magnesium hafnate [R-3], iron atom occupying a hafnium lattice site (FeHf) by ML-DD-RSH-CAM (remark: further charges may be stable) => trap depth E_c − E_t (0/-) 5.19 eV
Sc2Mn3Sn4Sb3 [P2/m] by ML-DFT (r2SCAN) => energy gain of the FM state over the most stable alternative spin configuration -19 meV per magnetic atom
RbK2Br3 [P-3m1] by ML-r²SCAN+rVV10 shifted to the HSE06 gap => refractive index n (λ = 589 nm) 1.63
Li3NiF6 [P21/c] by ML-r²SCAN+U and PBEsol+U => highest LO frequency of the IR-active modes 640 cm^-1
Mn2Ta3Nb(VO4)6 [R3] by ML-r²SCAN+U => energy offset ΔE to the next same-spin valence band 0.020 eV
Li3AgNp2Se6 [C2/m], at 300 K by ML-DFT (r2SCAN) => four-phonon percentage of the total scattering rate of heat-carrying phonons 18.1
Ca5Cr9Te6 [Pca21] by ML-DFT (r2SCAN) => shear sound velocity 2.40 km s⁻¹
CaZr2TeO8 [Cmmm], chromium atom occupying a zirconium lattice site (CrZr), in the growth that favours it most by ML-r²SCAN with HSE06 band edges (remark: further charges may be stable) => formation energy E_f of the defect with charge +2 for a Fermi level at the top of the valence band -0.72 eV
Ti2Al2Si3W2 [P-62m] by ML-DFT (r2SCAN) => calculated density 7.45 g/cm3
Pd4Ge3Ga [I4/mmm] by ML-DFT (r2SCAN) => ε″ (interband, 2 eV) 21.4
Sc3BiTe3S3 [Pm] by ML-r²SCAN+rVV10 => predicted V(dE_g/dV) 1.97 eV
GdAuSe2 [Pmn21] by ML-r²SCAN+rVV10 => Debye temperature Θ_D based on the mean phonon frequency ⟨ω⟩ 214 K